| compound | symmetry | functional | estimated band gap [eV] |
|---|---|---|---|
| Ba2SrGa2O6 | I4/mmm | ML-HSE | 2.56 |
| Cs₃Sc₂PuS₆ | C2/m | ML-HSE | 2.41 |
| Co₃Ni₂B₂AsO₁₁ | P1̄ | ML-HSE | 4.10 |
| NaLi2AsSe4 | I-42m | ML-HSE | 1.86 |
| WMo₃Te₂Se₄S₂ | P3m1 | ML-HSE | 0.16 |
| Cd₃InAlO₆ | R3m | ML-HSE | 1.85 |
| InSn₂BrCl₄ | R3c | ML-GW (G₀W₀@HSE06) | 4.11 |
| GaAlSb₂ | P4̄m2 | an ML model of an optimally tuned hybrid with spin-orbit coupling | 0.97 |
| Cs₂Hf₃Zr₃As₂Cl₃₂ | Pnma | ML-HSE | 4.40 |
| ZnCrN₂ | Pna2₁ | ML-HSE | 0.93 |
| SrZr(AsO4)2 | C2/m | ML-HSE | 5.56 |
| Na₃CeI₆ | C2 | ML-HSE | 4.07 |
| Na₆HgO₂ | P3̄1m | ML-HSE | 0.00 |
| Ca₃Al₂Si₄P₂O₁₉ | P1̄ | ML-HSE | 7.10 |
| C₉H₃F₅S₂ | I4̄2d | ML-HSE | 3.74 |
| Na₂LaInSe₄ | I4̄2m | an ML model of an optimally tuned hybrid with spin-orbit coupling | 3.01 |
| CrFeO₂(OH)₂ | Pm | ML-HSE | 3.09 |
| MgZnSn | P6₃mc | ML-HSE | 0.00 |
| In3GaSeS3 | P21/m | an ML model of an optimally tuned hybrid with spin-orbit coupling | 2.18 |
| Ba2GeAs4 | I-42d | ML-HSE | 1.05 |
| Mg₂ZnTe₃ | Cc | ML-HSE | 2.95 |
| CaHg₃Be₃O₆(OH)Cl | Cm | ML-G0W0 with spin-orbit coupling | 3.25 |
| RaCdO(O₂) | P2₁/m | ML-HSE | 2.62 |
| zinc metatitanate | R3c | ML-HSE | 4.60 |